Rough figures, taken from calculations and perturbed at random

{"compound": "4H-SiC", "system": "Sc substituting for Si in the first coordination shell of one F atom in an interstitial position", "method": "approximate HSE06", "binding energy (positive if they attract) (Sc_Si(0) + F_i(+1) → Sc_Si–F_i(+1)) [eV]": 1.47}
{"compound": "bulk hexagonal BN", "system": "single Be atom replacing B paired with the V_B defect at nearest-neighbour distance", "method": "approximate HSE06", "remark": "Be_B–v_B(-3) may not be converged; Be_B–v_B can rearrange into a lower defect; v_B can rearrange into a lower defect", "binding energy (positive if they attract) (Be_B(-1) + v_B(-2) → Be_B–v_B(-3)) [eV]": -0.74}
{"compound": "InGaZnO4", "space_group": "P2/m", "system": "Li_Zn-V_Ga complex, an ordered alloy", "method": "approximate HSE06", "remark": "the host may rearrange around Li_Zn–v_Ga(+1); Li_Zn–v_Ga(0) can rearrange into a lower defect; Li_Zn–v_Ga can rearrange into a lower defect", "+1/0 level below the conduction band minimum [eV]": 2.52}
{"compound": "ceria (CeO2)", "space_group": "Fm-3m", "system": "O monovacancy as a nearest neighbour of Sc occupying one Ce site", "method": "approximate HSE06", "transition level above valence band (+2/+1) [eV]": 0.69}
{"compound": "β-Si3N4", "system": "O_N substitution next to a P atom occupying a Si site", "method": "approximate HSE06", "remark": "the host may rearrange around O_N(0)", "binding energy, neutral complex from neutral partners [eV]": 3.4}
{"compound": "zinc-blende BAs", "system": "Si_As substitution next to a vacant boron site", "method": "approximate HSE06", "transition level above valence band (0/-1) [eV]": 0.72}
{"compound": "wurtzite AlN", "space_group": "P63mc", "system": "Ge_Al substitution beside B in place of one Al atom", "method": "approximate HSE06", "energy released by the reaction B_Al(0) + Ge_Al(+1) → B_Al–Ge_Al(+1) [eV]": 0.02}
{"compound": "bulk 2H-MoS2", "system": "nearest-neighbor pair of a vacant molybdenum site and substitutional tungsten on the molybdenum sublattice", "method": "approximate HSE06", "remark": "W_Mo–v_Mo(-3) may not be converged; v_Mo(-3) may not be converged", "stabilization energy of the pair in W_Mo(0) + v_Mo(-3) → W_Mo–v_Mo(-3) [eV]": -0.21}
{"compound": "C", "space_group": "Fd-3m", "system": "germanium in place of one carbon atom paired with sulfur replacing a carbon atom", "method": "approximate HSE06", "complex binding energy for total charge +1 [eV]": -0.33}
{"compound": "sapphire (Al2O3)", "system": "Cl at a site normally held by O next to N on the O sublattice", "method": "approximate HSE06", "remark": "the host may rearrange around Cl_O–N_O(-2); at or just beyond a band edge in HSE06", "energy of the 0/-2 transition above the valence band top [eV]": 8.13}
{"compound": "cubic Sc2O3", "system": "missing O atom", "method": "approximate HSE06", "distance of the 0/-1 level below the conduction band [eV]": 0.2}
{"compound": "hafnon (HfSiO4)", "system": "single F atom replacing O in the first coordination shell of P substituting for Si", "method": "approximate HSE06", "remark": "the host may rearrange around F_O(-1); some electrons of P_Si(-3) may be the host's own", "binding energy (positive if they attract) (F_O(-1) + P_Si(-3) → F_O–P_Si(-4)) [eV]": 1.61}
{"compound": "SiGe", "space_group": "F-43m", "system": "migration of interstitial P, ordered zinc-blende, charge +1", "method": "approximate r2SCAN", "migration energy (in all three dimensions) [eV]": 0.1}
{"compound": "SiO2", "space_group": "P3221", "system": "vacancy-mediated nitrogen diffusion, α-quartz, on O's site, paired with a vacancy of O, charge +1", "method": "approximate HSE06", "remark": "r2SCAN's barrier changed by -0.33 eV from the smaller supercell to the larger, so it may not be converged in the cell's size; In r2SCAN a form with the empty site further from the guest, or the host further rearranged, lies up to 1.1 eV below the lowest compact form; The r2SCAN search in 72 sites also met a path whose top is at only about 3.4 eV", "energy barrier for diffusion (excluding formation) (in all three dimensions) [eV]": 4.49}
{"compound": "monoclinic HfO2", "system": "Y on Hf's site next to interstitial H", "method": "approximate HSE06", "binding energy (Fermi level at mid-gap) [eV]": 0.45}
{"compound": "rutile GeO2", "system": "first-neighbour pair formed by N at a site normally held by O and a single O vacancy", "method": "approximate HSE06", "remark": "N_O–v_O(+4) may not be converged", "transition level above valence band (+4/+2) [eV]": 0.41}
{"compound": "baddeleyite (ZrO2)", "system": "Mg-on-Zr substitution and a single Ti atom replacing Zr on neighbouring sites", "method": "approximate HSE06", "ε(-2/-3) − E_V [eV]": 4.38}
{"compound": "zinc-blende ZnTe", "system": "nearest-neighbour pair of Al substituting for Zn and H at an interstitial site", "method": "approximate HSE06", "energy lowering upon pairing, Al_Zn(+1) + H_i(+1) → Al_Zn–H_i(+2) [eV]": -0.84}
{"compound": "wurtzite BeO", "system": "B_Be-V_O complex", "method": "approximate HSE06", "remark": "B_Be–v_O(-3) can rearrange into a lower defect; B_Be–v_O can rearrange into a lower defect", "binding energy of the pair in charge state -3 [eV]": 2.3}
{"compound": "A-type La2O3", "system": "H atom at an interstitial site paired with an O_i interstitial", "method": "approximate HSE06", "remark": "the host may rearrange around H_i–O_i(-3); H_i–O_i(-3) may not be converged", "(-1/-3) level measured from the valence band maximum [eV]": 3.64}
{"compound": "MgO", "space_group": "Fm-3m", "system": "1NN complex of the N_O substitutional defect with Na occupying one Mg site", "method": "approximate HSE06", "binding energy for N_O(0) + Na_Mg(-1) → N_O–Na_Mg(-1) [eV]": 0.05}
{"compound": "bixbyite In2O3", "system": "substitutional Ge on the In sublattice paired with N in place of one O atom", "method": "approximate HSE06", "remark": "the host may rearrange around Ge_In–N_O(+5); Ge_In–N_O(+5) may not be converged", "energy of the +5/+3 transition above the valence band top [eV]": -0.07}
{"compound": "CoSi2", "system": "W on the Co site paired with a Co vacancy, fluorite-type", "method": "approximate r2SCAN", "kinetic barrier to long-range diffusion (in all three dimensions) [eV]": 2.26}
{"compound": "TiO2", "system": "Pd in interstitial configuration with charge +2, rutile", "method": "approximate r2SCAN", "migration barrier (along [0 0 1]) [eV]": 0.41}
{"compound": "zinc-blende GaSb", "space_group": "F-43m", "system": "Ga monovacancy adjacent to the Te_Sb substitutional defect", "method": "approximate HSE06", "transition level above valence band (-1/-2) [eV]": 0.23}
{"compound": "zinc-blende ZnS", "system": "F_int, q = -1", "method": "approximate r2SCAN", "migration barrier (in all three dimensions) [eV]": 1.35}
{"compound": "diamond cubic Si", "space_group": "Fd-3m", "system": "Bi on Si's site next to Te on Si's site", "method": "approximate HSE06", "(+3/+1) level measured from the valence band maximum [eV]": 0.29}
{"compound": "β-Ga2O3", "space_group": "C2/m", "system": "nearest-neighbour pair of a vacant Ga site and F occupying one O site", "method": "approximate HSE06", "depth of the -1/-2 level below the CBM [eV]": 1.87}
{"compound": "bcc W", "system": "Re on the W site paired with a W vacancy", "method": "approximate r2SCAN", "remark": "The final single points moved r2SCAN's barrier by +0.27 eV, so it depends on the k-points, or on which electronic state a run finds", "migration enthalpy (in all three dimensions) [eV]": 1.52}
{"compound": "orthorhombic Si2N2O", "system": "nearest-neighbour pair of N on the O sublattice and F substituting for O", "method": "approximate HSE06", "binding energy (positive if they attract) (F_O(+1) + N_O(0) → F_O–N_O(+1)) [eV]": -0.38}
{"compound": "cubic Y2O3", "system": "Hf_Y-Zr_Y complex", "method": "approximate HSE06", "remark": "at or just beyond a band edge in HSE06", "-1/-2 ionization level above the VBM [eV]": 5.63}
{"compound": "Hf0.5Zr0.5O2 in hafnia's polar orthorhombic form, with Hf and Zr in alternate (001) planes", "system": "La on Hf's site next to Y on Zr's site", "method": "approximate HSE06", "remark": "the host may rearrange around La_Hf–Y_Zr(+1)", "transition level below conduction band (+1/0) [eV]": 5.02}